Surrogate-model predictions for possibly hypothetical materials (not first-principles results):

| formula | functional | remark | n-type barrier height [eV] |
|---|---|---|---|
| monolayer HfS2 on Mg(10-10) | ML-r2SCAN+rVV10 with HSE06 band edges | this method failed a lab check | 0.25 |